Machine-learning estimates, not calculations

| Formula | Theory | Remark | Interfacial work of separation [J/m²] |
|---|---|---|---|
| Fm-3m La(111) on R-3m Bi2Te2Se(0001) | surrogate r2SCAN+rVV10 | this method failed a lab check: work of separation | 1.75 |
| P63/mmc Zr3Al3C5(0001) on Fd-3m ZnGa2O4(111) | surrogate r2SCAN+rVV10 | this method failed a lab check: work of separation | 2.62 |
| P63/mmc Zr2InN(0001) covered by Pnma ZrPtGe(001) | surrogate r2SCAN+rVV10 | - | 4.08 |
| Y(0001)/Sr-terminated SrZrO3(101) (orthorhombic perovskite structure) interface | surrogate r2SCAN+rVV10 | this method failed a lab check: a work of adhesion's change between two substrates | 1.42 |
| P-3m1 MgI2(0001) covered by P63/mmc WS2(0001) | surrogate r2SCAN+rVV10 | - | 0.24 |
| C2/m Ga4GeO8(001) covered by P6/mmm TaB2(10-11) | surrogate r2SCAN+rVV10 | this method failed a lab check: work of separation | 1.64 |
| V(110)/Ta2Si(112) (CuAl2 structure) interface | surrogate r2SCAN+rVV10 | this method has passed no lab check, and failed one on pairs that react | 4.7 |
| R-3m Ca2AsI(10-14) covered by Pm-3m K3AuO(110) | surrogate r2SCAN+rVV10 | - | 0.53 |
| Pnma Pt2Ge3(201) covered by I41md TaP(001) | surrogate r2SCAN+rVV10 | - | 3.89 |
| P21/c Pd7Se2(001) on Pm-3m ScPd3(110) | surrogate r2SCAN+rVV10 | - | 2.95 |
| Cmcm Fe3Al2Si4(010) on Cmcm ZrSi2(010) | surrogate r2SCAN+rVV10 | - | 2.96 |
| La(001)/TiSi2(001) (C54 structure) interface | surrogate r2SCAN+rVV10 | this method has passed no lab check, and failed one on pairs that react | 2.33 |
| Fm-3m CaO(100) covered by Fdd2 Ag2O3(010) | surrogate r2SCAN+rVV10 | - | 1.86 |
| Im-3m Ta(100) on Pm-3m KHgF3(100) | surrogate r2SCAN+rVV10 | this method failed a lab check: work of separation | 4.57 |
| Pmc21 AlInN2(010) [wurtzite (10-10)] on C2/c BiVO4(010) | surrogate r2SCAN+rVV10 | - | 1.44 |
| Pm-3m LaMg(111) covered by Pm-3m HfIr3(111) | surrogate r2SCAN+rVV10 | - | 3.77 |
| Ce(001)/Sc2Si2O7(110) (thortveitite structure) interface | surrogate r2SCAN+rVV10 | this method failed a lab check: a work of adhesion's change between two substrates | 1.3 |
| Cmce Ba2PdF6(100) covered by C2/m TiO(20-1) | surrogate r2SCAN+rVV10 | this method failed a lab check: work of separation | 1.55 |
| Im-3m Nb(100) on Fm-3m YB12(100) | surrogate r2SCAN+rVV10 | - | 5.02 |
| P42/mnm IrO2(101) covered by P63/mmc Sr(0001) | surrogate r2SCAN+rVV10 | - | 3.15 |
| Sr(111)/B-terminated YB2(0001) (aluminium diboride structure) interface | surrogate r2SCAN+rVV10 | this method has passed no lab check, and failed one on pairs that react | 3.23 |
| Fd-3m YIr2(100) on Fm-3m Co(111) | surrogate r2SCAN+rVV10 | - | 3.6 |
| I-42d AgGaS2(101) covered by P42/mnm V8N(110) | surrogate r2SCAN+rVV10 | this method failed a lab check: work of separation | 3.17 |
| F-43m GaP(110) on P4/nmm BiOCl(001) | surrogate r2SCAN+rVV10 | - | 0.18 |
| P-6m2 WN(10-10) on Fm-3m CoSi2(110) | surrogate r2SCAN+rVV10 | - | 2.01 |
| Pm-3n Nb3Ge(100) on Fm-3m NaI(100) | surrogate r2SCAN+rVV10 | this method failed a lab check: work of separation | 0.61 |
| P212121 BaSiO3(001) covered by P-3m1 PtTe2(0001) | surrogate r2SCAN+rVV10 | this method failed a lab check: work of separation | 0.33 |
| P63/mmc WS2(0001) covered by P6/mmm SrAg5(0001) | surrogate r2SCAN+rVV10 | this method failed a lab check: work of separation | 0.85 |
| I4/mmm Sr3Ti2O7(001) covered by Fm-3m TiC(100) | surrogate r2SCAN+rVV10 | this method failed a lab check: work of separation | 0.78 |
| Cmcm HfGe2(021) covered by Pm-3m Ti3InN(110) | surrogate r2SCAN+rVV10 | - | 3.69 |
| P42/mnm IrO2(110) covered by P63/mmc PtSb(10-11) | surrogate r2SCAN+rVV10 | - | 1.94 |
| P63/mmc Zn(10-10) on Pnma HfSi(210) | surrogate r2SCAN+rVV10 | - | 1.91 |